Machine-learning estimates for possibly hypothetical materials (not first-principles results):

| crystal | symmetry | method | remark | result |
|---|---|---|---|---|
| a-In2O3-Sc2O3-ZnO-WO3 (23.3 mol% Sc2O3, 23.3 mol% ZnO and 21.7 mol% WO3, balance In2O3) | - | ML-r²SCAN | a learned potential made the glass | static dielectric constant ε_0 18.0 |
| LaCo3Rh2 | P6/mmm, No. 191 | ML-r²SCAN | - | bulk modulus 142 GPa |